Approximate values: calculated results with some random noise added.

The migration barrier (in all three dimensions) for Zr migration by the interstitial mechanism in GaAs (F-43m, zinc-blende, charge +2, unpaired electrons: 2) (remark: The search reached its limit of time before it had tried every likely hop, so a lower path is likelier than usual; If the spin changes on the way, to 0 unpaired electrons, the barrier in r2SCAN could be as low as 1.20 eV; If the spin changes on the way, to 0 unpaired electrons, the barrier in HSE06 could be as low as 1.32 eV), according to approximate DFT-r2SCAN, is about 1.9 eV.
For the migration barrier (in all three dimensions) of As migration by the interstitial mechanism in Si (Fd-3m, diamond-cubic, charge -1), approximate DFT-HSE06 yields 0.67 eV.
The approximate DFT-HSE06 prediction for the migration barrier (in all three dimensions) of diffusion of interstitial Au in zinc-blende boron nitride (1- charge state) is about 5.9 eV.
Applied to diffusion of interstitial W in hexagonal lanthana (6+ charge state), approximate DFT-HSE06 gives the migration barrier (within the (0 0 1) plane) as about 1.92 eV.
The table lists the approximate DFT-HSE06 migration barrier (along [0 0 1]) for diffusion of interstitial Li in β-silicon nitride (1+ charge state) as 0.20 eV.
The predicted migration barrier (within the (0 0 1) plane) for diffusion of interstitial Hf in wurtzite beryllium oxide (2+ charge state), using approximate DFT-HSE06, is 2.04 eV.
In this work, the migration barrier (in all three dimensions) for W-vacancy-assisted migration of W-site Sn in bcc tungsten at the approximate DFT-r2SCAN level is 2.2 eV.
Approximate DFT-HSE06 migration barrier (within the (0 0 1) plane) for diffusion of interstitial Ag in bulk 2H-tungsten disulfide (1+ charge state): 0.7 eV.
As for Pt migration by the interstitial mechanism in SnO2 (P42/mnm, rutile, charge +2), the migration barrier (along [0 0 1]) with approximate DFT-HSE06 comes out at about 1.05 eV.
The migration barrier (along [0 0 1]) obtained with approximate DFT-HSE06 for Ta migration by the vacancy mechanism in HfO2 (Pca21, polar orthorhombic, on Hf's site, paired with a vacancy of Hf, charge -3) is about 2.19 eV.
Going by approximate DFT-r2SCAN, the migration barrier (within the (0 0 1) plane) for diffusion of interstitial B in hcp titanium should be about 1.71 eV.
Evaluating the migration barrier (in all three dimensions) for diffusion of interstitial Zr in zinc-blende cadmium telluride (4+ charge state) with approximate DFT-r2SCAN gives about 1.89 eV.
Result for diffusion of interstitial W in 3C-silicon carbide (1+ charge state, unpaired electrons: 1), approximate DFT-HSE06 level, migration barrier (in all three dimensions): 1.85 eV.
The approximate DFT-r2SCAN data give the migration barrier (in all three dimensions) for diffusion of interstitial Ta in α-quartz germania (5+ charge state) (remark: r2SCAN's barrier changed by +0.38 eV from the smaller supercell to the larger, so it may not be converged in the cell's size) as 2.01 eV.
